crystal; theory; remark; Young's modulus [GPa]
amorphous Sb97Zr3 oxide; ML-r²SCAN+rVV10; a learned potential made the glass; 76
amorphous 60Al2O3–40B2O3 (mol%); ML-r²SCAN+rVV10; a learned potential made the glass; 107
a-Ag13S87; ML-r²SCAN+rVV10; a learned potential made the glass; 17.8
amorphous 56.1HfO2–25.9La2O3–18Al2O3 (mol%); ML-r²SCAN+rVV10; a learned potential made the glass; 111
a-Hf0.68Si0.27Al0.05O0.947N0.686; ML-r²SCAN+rVV10; a learned potential made the glass; 154
amorphous 65.3Nb2O5–34.7TeO2 (mol%); ML-r²SCAN+rVV10; a learned potential made the glass; 63
amorphous Sn77Zr15B8 oxide; ML-r²SCAN+rVV10; a learned potential made the glass; 126
amorphous 53.5SnO2–16.3Ga2O3–30.2ZnO (mol%); ML-r²SCAN+rVV10; a learned potential made the glass; 121
Co65P22Hf13 metallic glass; ML-r²SCAN; "a learned potential made the glass; the modulus is about 15% above a fully relaxed glass's"; 168
amorphous 74.2SiO2–22B2O3–3.8K2O (mol%); ML-r²SCAN+rVV10; a learned potential made the glass; 42.0
amorphous Si93Al7 oxynitride with 65% N; ML-r²SCAN+rVV10; a learned potential made the glass; 199
amorphous 41.9MgO–41.9ZrO2–9.9Ta2O5–6.4Al2O3 (mol%); ML-r²SCAN+rVV10; a learned potential made the glass; 128
amorphous 55Ta2O5–45SiO2 (mol%); ML-r²SCAN+rVV10; a learned potential made the glass; 81
Co68Nb19Si13 metallic glass; ML-r²SCAN; "a learned potential made the glass; the modulus is about 15% above a fully relaxed glass's"; 171
a-Ti0.6Hf0.4O0.8N0.8; ML-r²SCAN+rVV10; a learned potential made the glass; 160
a-Ga13Ge11Te54Se22; ML-r²SCAN+rVV10; a learned potential made the glass; 21.3
a-Hf0.39Zr0.27La0.19Y0.15O0.75N0.72; ML-r²SCAN+rVV10; a learned potential made the glass; 123
Hf74B26 metallic glass; ML-r²SCAN; "a learned potential made the glass; the modulus is about 15% above a fully relaxed glass's"; 125
a-Ge37As16Te47; ML-r²SCAN+rVV10; a learned potential made the glass; 26.5
amorphous 40.8In2O3–26.8SnO2–21.1MgO–11.3WO3 (mol%); ML-r²SCAN+rVV10; a learned potential made the glass; 108
amorphous 66.7MgO–17.3La2O3–16Al2O3 (mol%); ML-r²SCAN+rVV10; a learned potential made the glass; 105
Bi81B19 metallic glass (2.244 g/cm3); ML-r²SCAN+rVV10; a learned potential made the glass; 40.6
amorphous 87.6SiO2–12.4Nb2O5 (mol%); ML-r²SCAN+rVV10; a learned potential made the glass; 60
amorphous 87Al2O3–13Bi2O3 (mol%); ML-r²SCAN+rVV10; a learned potential made the glass; 136
Co51Nb34Si15 metallic glass; ML-r²SCAN; "a learned potential made the glass; the modulus is about 15% above a fully relaxed glass's"; 169
amorphous Ti48Nb38Zr14 oxide; ML-r²SCAN+rVV10; a learned potential made the glass; 102
amorphous Fe67Hf21Ta6P6; ML-r²SCAN; "a learned potential made the glass; the modulus is about 15% above a fully relaxed glass's"; 132
amorphous Si61B32K7 oxide; ML-r²SCAN+rVV10; a learned potential made the glass; 42.6
amorphous Mo49In31Sr20; ML-r²SCAN; "a learned potential made the glass; the modulus is about 15% above a fully relaxed glass's"; 53
amorphous Sr50La28Mo22 oxide; ML-r²SCAN+rVV10; a learned potential made the glass; 57
amorphous In52Fe48 oxide; ML-r²SCAN+rVV10; a learned potential made the glass; 106
amorphous 71.1ZrO2–20.5La2O3–8.4HfO2 (mol%); ML-r²SCAN+rVV10; a learned potential made the glass; 114